Estimated by a model fitted to DFT

## HfSiO4 (space group I41/amd), Ta migration by the interstitial mechanism, zircon-type, charge +3
ML-estimated r2SCAN results
migration enthalpy: 0.63 eV

## MgO (space group Fm-3m), interstitial I atoms [-1], rock-salt
ML-estimated HSE06 results
energy barrier for diffusion (excluding formation): 1.65 eV

## TiSi2 (space group Fddd), Li on the Si site paired with a Si vacancy, C54
ML-r2SCAN results
migration barrier: 1.26 eV

## Al2O3, P_O + V_O complex in charge state +1, θ-phase
surrogate r2SCAN results
activation energy for migration: 2.77 eV

## Si, diffusing Hf interstitials [+4], diamond-cubic
ML-HSE06 results
hopping barrier for long-range diffusion: 1.72 eV

## Cu, O_Cu + V_Cu complex, fcc
ML-estimated r2SCAN results
energy barrier for diffusion (excluding formation): 0.7 eV

## litharge-type SnO, interstitially diffusing W [+2]
ML-predicted r2SCAN results
hopping barrier for long-range diffusion: 1.16 eV

## GaP (space group F-43m), Ta on Ga moving with a neighbouring V_Ga in charge state -2, zinc-blende
ML-r2SCAN results
diffusion barrier: 2.23 eV

## ZnTe (space group F-43m), vacancy-mediated silicon diffusion, zinc-blende, on Zn's site, paired with a vacancy of Zn, charge -2
ML-estimated r2SCAN results
long-range migration barrier: 1.54 eV

## ZnSe (space group F-43m), Co_i in charge state -1, zinc-blende
ML-estimated HSE06 results
energy barrier for diffusion (excluding formation): 0.64 eV

## Ir (space group Fm-3m), Re(Ir) diffusing via V(Ir), fcc
ML-predicted r2SCAN results
migration barrier: 2.69 eV

## ZrO2 (space group P42/nmc), He migration by the interstitial mechanism, tetragonal, charge 0
ML-predicted HSE06 results
migration barrier: 1.2 eV